Output of a DFT surrogate for materials that may not exist (not calculations).

[ML-r²SCAN with HSE06 band edges] BaZn2Ge2O7 (Cmcm), Ge on Zn's site, in the growth that favours it most (remark: further charges may be stable): ΔHf (EF = E_VBM + Eg/2) = -0.44 eV
[ML-r²SCAN with HSE06 band edges] tetragonal TiHg2O4 (titanium mercury oxide) (P4_2/mbc), N_O, in the growth limit that most favours this defect (remark: further charges may be stable): ΔHf (EF = E_VBM + Eg/2) = 4.22 eV
[ML-r²SCAN+rVV10 with HSE06 band edges] rhombohedral Cd9Hg3Te8Se4 (R-3m), Cd_i, in the growth limit that most favours this defect (remark: further charges may be stable): ΔHf (EF = E_VBM + Eg/2) = 0.64 eV
[ML-r²SCAN+rVV10 with HSE06 band edges] monoclinic Li2Al2Te3Se (C2), V_Li, in the growth limit that most favours this defect (remark: further charges may be stable): ΔHf (EF = E_VBM + Eg/2) = 0.20 eV
[ML-r²SCAN+rVV10 with HSE06 band edges] rhombohedral antimony telluride (R-3m), Sb-site vanadium, in the growth limit that most favours this defect (remark: further charges may be stable): ΔHf (EF = E_VBM + Eg/2) = 0.09 eV
[ML-r²SCAN with HSE06 band edges] orthorhombic Pb3ZrTi2O9 (lead zirconium titanium oxide) (Pmm2), H_i, in the growth limit that most favours this defect (remark: further charges may be stable): ΔHf (EF = E_VBM + Eg/2) = 0.64 eV
[ML-r²SCAN+rVV10 with HSE06 band edges] orthorhombic BaCuScTe2Se (Cmcm), Ge_Cu, in the growth limit that most favours this defect (remark: further charges may be stable): ΔHf (EF = E_VBM + Eg/2) = 1.01 eV
[ML-r²SCAN with HSE06 band edges] tetragonal Hg2Zn3SeS4 (I-4m2), V_Zn, in the growth limit that most favours this defect (remark: further charges may be stable): ΔHf (EF = E_VBM + Eg/2) = 1.37 eV